Estimated by a model fitted to DFT

At the surrogate HSE06 level, a nearest-neighbor pair of tin at an aluminum site and scandium in place of one aluminum atom in α-Al2O3 shows a fixed-charge binding energy for Sc_Al(-2) + Sn_Al(-1) → Sc_Al–Sn_Al(-3) of 0.64 eV.
At the ML-r2SCAN level, migration of interstitial As in SnO2 (P42/mnm) (rutile, charge +1) shows a kinetic barrier to long-range diffusion of 0.82 eV.
At the estimated r2SCAN level, B_Zr with a neighbouring V_Zr in ZrN (Fm-3m) (rock-salt) shows a migration barrier of 3.09 eV.
At the ML-predicted HSE06 level, a Fe interstitial beside substitutional Se on the N sublattice in wurtzite AlN (remark: shallow levels aren't counted) shows a +1/0 level, VBM-referenced of 5.08 eV.
According to ML-HSE06, the C_N-Re_Si pair in β-Si3N4 has a stabilization energy of the pair in C_N(-1) + Re_Si(-1) → C_N–Re_Si(-2) of -0.5 eV.
At the ML-HSE06 level, Be on In's site next to F on P's site in zinc-blende InP (F-43m) shows a binding energy (positive if they attract) (Be_In(-1) + F_P(+2) → Be_In–F_P(+1)) of 1.13 eV.
According to ML-estimated HSE06, iodine on the oxygen site next to tantalum at a hafnium site in monoclinic HfO2 (remark: shallow levels aren't counted) has a 0/-1 charge-state transition energy above the VBM of 5.13 eV.
At the estimated HSE06 level, N on O's site next to interstitial Li in cuprite Cu2O shows a binding energy evaluated at mid-gap of 0.83 eV.
At the surrogate HSE06 level, a nearest-neighbor pair of Mg on the Zr site and substitutional Ca on the Hf sublattice in HfZrO4 (Pc) (an ordered alloy) shows an association energy for Ca_Hf(0) + Mg_Zr(0) → Ca_Hf–Mg_Zr(0) of 1.3 eV.
According to ML-predicted HSE06, Zr occupying one Si site and the Y-on-C substitution on neighbouring sites in 4H-SiC has a binding energy when E_F lies at the conduction band's bottom of 0.41 eV.
At the ML-estimated HSE06 level, a complex of Y substituting for Mg and C at a site normally held by O at nearest-neighbour separation in rock-salt MgO (remark: shallow levels aren't counted) shows a +5/+3 ionization level above the VBM of 1.16 eV.
According to ML-HSE06, C at an O site next to a Cl atom at an interstitial site in monoclinic ZrO2 has a charge-neutral pair binding energy of 1.63 eV.
According to surrogate HSE06, one Zr atom in place of a host Ga atom and Ba on the Ga sublattice on neighbouring sites in wurtzite GaN (remark: shallow levels aren't counted) has a +2/+1 level, VBM-referenced of 0.23 eV.
At the ML-estimated HSE06 level, Zn on Ge's site next to interstitial H in germanium shows a reaction energy gain for Zn_Ge(-2) + H_i(+1) → Zn_Ge–H_i(-1) of 1.1 eV.
At the ML-HSE06 level, zinc substituting for tungsten beside antimony substituting for tungsten in 2H-WSe2 (P63/mmc) shows a binding energy at E_F = the valence band's top of 0.4 eV.
According to ML-HSE06, Bi on Si's site next to Cd on Si's site in silicon has a binding energy (positive if they attract) (Fermi level at the conduction band's bottom) of 1.16 eV.